Output of a DFT surrogate (not first-principles results).

At the ML-r2SCAN on a learned potential's paths level, interstitial oxygen (O_i) diffusion in Ge3OY5 (space group #193) (path: the easiest) shows a migration barrier Em of 0.68 eV.

According to ML-HSE06 on a learned potential's paths, scandium vacancy (Va_Sc) diffusion in As4GaSc3 (space group #215) (ion charge: 3, path: the easiest) has a migration barrier Em of 0.81 eV.

According to ML-HSE06 on a learned potential's paths, interstitial yttrium (Y_i) diffusion in O6ScY3 (space group #206) (ion charge: 3, path: the easiest) has a migration barrier Em of 1.49 eV.

According to ML-r2SCAN on a learned potential's paths, Ce migration by the vacancy mechanism in Rb2Li2CeS4 (space group C2/m) (charge: 2, path: the easiest) has a migration barrier Em of 1.74 eV.

At the ML-HSE06 on a learned potential's paths level, interstitial cadmium (Cd_i) diffusion in Cd2O4Ti (space group #95) (ion charge: 2, path: the easiest) shows a migration barrier Em of 0.05 eV.

According to ML-HSE06 on a learned potential's paths, N migration by the vacancy mechanism in Sc3AlN4 (space group Cm) (charge: -3, path: the easiest) has a migration barrier Em of 1.75 eV.

At the ML-r2SCAN on a learned potential's paths level, dysprosium vacancy (Va_Dy) diffusion in Dy2Ga2P (space group #2) (path: the easiest) shows a migration barrier Em of 2.20 eV.

According to ML-HSE06 on a learned potential's paths, O migration by the vacancy mechanism in Y7BiO12 (space group P63/mmc) (charge: -2, path: the easiest) has a migration barrier Em of 0.94 eV.